formula, space group, functional, Abbe value
cesium tantalum thallium oxide (CsTa₄Tl₃O₁₂), P6̄m2, ML-r2SCAN shifted to the HSE06 gap, 18
rubidium barium chromium hydride (RbBaCrH₆), F4̄3m, ML-r2SCAN shifted to the HSE06 gap, 30
BiLu₄LiTe₄O₁₂, C2/c, ML-r2SCAN shifted to the HSE06 gap, 10
SrBa₂PoO₆, R3̄, ML-r2SCAN shifted to the HSE06 gap, 25
YbGdV2O8, I-4m2, ML-r2SCAN shifted to the HSE06 gap, 40
CsBBr₄, Cmcm, ML-r2SCAN shifted to the HSE06 gap + spin-orbit coupling, 40
HfBr4Cl, I4/m, ML-r2SCAN+rVV10 shifted to the HSE06 gap, 7
Sr₂CuB₂O₆, C2/m, ML-r2SCAN shifted to the HSE06 gap, 31
Mg₃H₅F, P2/m, ML-r2SCAN shifted to the HSE06 gap, 31
Cd2PbSe2I7Br, I4/mmm, ML-r2SCAN+rVV10 shifted to the HSE06 gap, 5.3
K₂PCl₅, I4mm, ML-r2SCAN+rVV10 shifted to the HSE06 gap, 20
C₈H₁₁Cl₂NPtO, P1̄, ML-r2SCAN+rVV10 shifted to the HSE06 gap, 24
Rh₄InScNa₆O₁₂, R3̄m, ML-r2SCAN shifted to the HSE06 gap, 19
AgPBr₆, P3̄1c, ML-r2SCAN shifted to the HSE06 gap, 7
Ba₃Fe₂Se₆O₁₈, P2₁/c, ML-r2SCAN+U shifted to the HSE06 gap, 23
C₇H₈ClCuN₃Se₂, P1̄, ML-r2SCAN+rVV10 shifted to the HSE06 gap, 12
K₃LaB₂O₆, Pnma, ML-r2SCAN shifted to the HSE06 gap, 55
P₈Br₁₁N₆F₁₁, Aem2, ML-r2SCAN+rVV10 shifted to the HSE06 gap, 34
DyCl₃O₉, P2₁/c, ML-r2SCAN shifted to the HSE06 gap, 49
AlN₂O₆F, Pmn2₁, ML-r2SCAN shifted to the HSE06 gap, 44
KGeBrF₂, P2₁/m, ML-r2SCAN+rVV10 shifted to the HSE06 gap, 20
Cs3PbMg2F9, P-3m1, ML-r2SCAN shifted to the HSE06 gap, 57
C₆H₁₈Cl₃InO₃S₃, P1̄, ML-r2SCAN+rVV10 shifted to the HSE06 gap, 45